ML estimates (not simulated directly)

When Te on Be's site in BeAl2Cd9Sb2Te10 in P-6 is calculated with ML-r2SCAN+rVV10 with HSE06 band edges (remark: further charges may be stable), the (0/+) defect level above the top of the valence band is 0.33 eV.
When AgInS3Zn in Cm (300 K) is calculated with ML-r2SCAN+rVV10, the monoisotopic lattice thermal conductivity is 1.94 W/m-K.
We ran ML-r2SCAN on Co4LaN5 in P21 and found that its predicted band gap Eg is 0.00 eV.
We ran ML-r2SCAN on MgIrCu in P21/c and found that its predicted band gap Eg is 0.00 eV.
When In0.5625Ga0.4375As0.875P0.125/InAlAs (87.5% In) grown on InP(001) is calculated with ML-HSE06 + spin-orbit coupling (remark: this method failed a lab check), the VBO (In0.5625Ga0.4375As0.875P0.125 relative to In0.875Al0.125As) is -0.08 eV.
We ran ML-r2SCAN+rVV10 on a (10-14) slab of Ca2STe in R-3m and found that its ionization potential is 4.52 eV.
We ran ML-r2SCAN+rVV10 on Zr6SnAs6H6O18 in P-1 and found that its bulk modulus B is 38.1 GPa.
We ran ML-r2SCAN on one chromium and one silicon atom with their lattice sites swapped in Cr2Si in Fddd (charge: 0) and found that its defect formation energy E_form of a closely spaced antisite pair is 2.13 eV.
We ran ML-HSE06 on a nitrogen-on-fluorine antisite defect in Cs2F20K4N2Ni in P-1 (remark: further charges may be stable) and found that its (-/0) defect level above the top of the valence band is 3.23 eV.
When a (01-18) slab of C4NbTa2U in R3m is calculated with an ML model of the study of adsorption in HSE06 (starting from r2SCAN's structures), the H adsorption energy (HSE06) is -0.33 eV.
When a (01-12) slab of Mg3Ni2 in R-3m is calculated with ML-r2SCAN, the E_ads(F) from r2SCAN is -2.26 eV.
We ran ML-r2SCAN+D3 on a-Ge22S10Sb30Si3Te35 (remark: a learned potential made the glass) and found that its per-atom formation energy is 0.01 eV atom⁻¹.
When a (110) slab of Al2BiLi in Fm-3m is calculated with ML-r2SCAN, the work function Φ is 3.81 eV.
We ran ML-r2SCAN+U on Ba3O24P6V4 in P2_1 and found that its electron band mass is 35 mₑ.
When a neutral vacant zinc site in BeTe4Zn3 in I-42m (in the zinc-rich limit) is calculated with ML-r2SCAN, the defect formation enthalpy ΔHf is 2.55 eV.
We ran ML-r2SCAN on Zn3Zr on amorphous Al2O3 (remark: a learned potential made the glass; this method failed a lab check) and found that its effective workfunction Φ_eff is 3.78 eV.